Estimated by a model fitted to DFT

| Compound | Method | Remark | Result |
|---|---|---|---|
| film of PtSb (10-10) on Ni2In3 (01-11) | ML-predicted r²SCAN+rVV10 | - | work of separation (WoS) 1.59 J m-2 |
| film of Ti3Se4 (10-10) on tetragonal ZrO2 (101) | ML-predicted r²SCAN+rVV10 | this method failed a lab check: work of separation | work of separation (WoS) 1.32 J m-2 |
| film of Ir (100) on PbF2 (110) | ML-predicted r²SCAN+rVV10 | this method failed a lab check: work of separation | work of separation (WoS) 0.78 J m-2 |
| Im-3m Ta(110) on I41/amd Sn(110) | ML-predicted r²SCAN+rVV10 | - | work of separation (WoS) 2.9 J m-2 |
| film of hexagonal Co (10-10) on SnS2 (0001) | ML-predicted r²SCAN+rVV10 | this method failed a lab check: work of separation | work of separation (WoS) 1.79 J m-2 |
| film of RbF (100) on NaInS2 (10-14) | ML-predicted r²SCAN+rVV10 | - | work of separation (WoS) 0.47 J m-2 |
| film of Cd (10-10) on Ti3O (10-10) | ML-predicted r²SCAN+rVV10 | - | work of separation (WoS) 2.44 J m-2 |
| film of Ti (10-10) on KCl (100) | ML-predicted r²SCAN+rVV10 | this method failed a lab check: work of separation | work of separation (WoS) 0.83 J m-2 |
| film of HoRh (100) on Ca3Ti2O7 (100) | ML-predicted r²SCAN+rVV10 | this method failed a lab check: work of separation | work of separation (WoS) 1.66 J m-2 |
| film of Cu (110) on tetragonal HfO2 (001) | ML-predicted r²SCAN+rVV10 | this method failed a lab check: work of separation | work of separation (WoS) 1.19 J m-2 |
| film of TaNi2 (001) on AlGaAs2 (112) [zincblende (110)] | ML-predicted r²SCAN+rVV10 | this method failed a lab check: work of separation | work of separation (WoS) 2.89 J m-2 |
| I4/mmm La2BiO2(101) on Cmcm CrB(010) | ML-predicted r²SCAN+rVV10 | - | work of separation (WoS) 2.02 J m-2 |
| P-6m2 LiPd(10-11) on Fm-3m TaC(100) | ML-predicted r²SCAN+rVV10 | - | work of separation (WoS) 1.98 J m-2 |
| film of Pd4Se (100) on Si3Ge (110) [diamond structure (100)] | ML-predicted r²SCAN+rVV10 | this method failed a lab check: work of separation | work of separation (WoS) 3.93 J m-2 |
| I4/mmm Sr2TiO4(110) on I41/a SrMoO4(101) | ML-predicted r²SCAN+rVV10 | - | work of separation (WoS) 1.06 J m-2 |
| R-3m SmSI(0001) on Pnma BeAl2O4(100) | ML-predicted r²SCAN+rVV10 | - | work of separation (WoS) 0.36 J m-2 |
| film of TiSe (10-10) on Pd2Ge (10-10) | ML-predicted r²SCAN+rVV10 | - | work of separation (WoS) 2.02 J m-2 |
| film of Sr2TiO4 (110) on CuInS2 (101) | ML-predicted r²SCAN+rVV10 | - | work of separation (WoS) 1.17 J m-2 |
| film of Cu2CdGeS4 (010) on hexagonal GaN (10-10) | ML-predicted r²SCAN+rVV10 | - | work of separation (WoS) 0.74 J m-2 |
| Cu (001) on SiO2 (100) (rutile type) | ML-predicted r²SCAN+rVV10 | this method failed a lab check: a work of adhesion's change between two substrates | interfacial cleavage energy 0.46 J m-2 |
| film of Ba2SnO4 (001) on Mg3NF3 (100) | ML-predicted r²SCAN+rVV10 | - | work of separation (WoS) 2.03 J m-2 |
| P4/mbm V3B2(201) on Cmcm VB(001) | ML-predicted r²SCAN+rVV10 | - | work of separation (WoS) 5.28 J m-2 |
| film of TiW (110) [bcc (110)] on Nb3Au (110) | ML-predicted r²SCAN+rVV10 | - | work of separation (WoS) 4.71 J m-2 |
| film of Ni3Si (110) on BaMg2Sb2 (0001) | ML-predicted r²SCAN+rVV10 | this method failed a lab check: work of separation | work of separation (WoS) 2.36 J m-2 |
| film of GdScO3 (100) on PtO2 (010) | ML-predicted r²SCAN+rVV10 | - | work of separation (WoS) 2.69 J m-2 |
| film of AlO2H (100) on SrMg2N2 (10-11) | ML-predicted r²SCAN+rVV10 | - | work of separation (WoS) 1.17 J m-2 |
| film of YP (100) on Ir2P (100) | ML-predicted r²SCAN+rVV10 | - | work of separation (WoS) 4.04 J m-2 |
| film of DyH2 (111) on Ni3Sn4 (001) | ML-predicted r²SCAN+rVV10 | - | work of separation (WoS) 1.72 J m-2 |
| film of ThRh3 (100) on cubic CdS (100) | ML-predicted r²SCAN+rVV10 | this method failed a lab check: work of separation | work of separation (WoS) 3.32 J m-2 |
| Pm-3m TmTl(100) on R-3m CuCrO2(1-102) | ML-predicted r²SCAN+rVV10 | this method failed a lab check: work of separation | work of separation (WoS) 2.51 J m-2 |
| film of Pd7Se4 (100) on ZrB12 (100) | ML-predicted r²SCAN+rVV10 | - | work of separation (WoS) 3.13 J m-2 |
| film of Hf3Al3C5 (0001) on InGaO3 (0001) | ML-predicted r²SCAN+rVV10 | this method failed a lab check: work of separation | work of separation (WoS) 2.78 J m-2 |